# Machine-learning estimates for real and hypothetical materials (not simulated directly)

[ML-r2SCAN meta-GGA] ScGe contact to CdTe(001): interface energy = -0.08 J/m²
[ML-r2SCAN+rVV10 with HSE06 band edges] P63/mmc PtSb(10-11) on Cmcm BaZnOS(010) (remark: this method failed a lab check): electron barrier = 1.28 eV
[ML-r2SCAN meta-GGA] LaSi19VY16 (P3m1) (remark: without LO-TO splitting): highest zone-center phonon frequency = 401 cm⁻¹
[ML-r2SCAN meta-GGA] N2Ni3 (C2/m): resistivity at 300 K = 40.2 μΩ cm
[ML-r2SCAN on a learned potential's paths] GaGe4La2Ni3 (P-4m2), lanthanum vacancy diffusion, path: the easiest: migration barrier = 3.19 eV
[ML-r2SCAN meta-GGA] crystalline TaWN2 on amorphous Al2O3 (remark: a learned potential made the glass; this method failed a lab check): effective work function = 4.83 eV
[ML-HSE06 hybrid DFT] Hf3ScSi4 (Pmm2): estimated band gap = 0.00 eV
[ML-r2SCAN meta-GGA] non-crystalline CaTiOx (Ca:Ti = 66:34) (remark: a learned potential made the glass): static dielectric constant = 15.7